## Sr14Lu2Au11 in I-4, tetragonal, (1 2 1) surface plane
ML-r²SCAN+rVV10 results
surface energy per unit area: 0.6 J m-2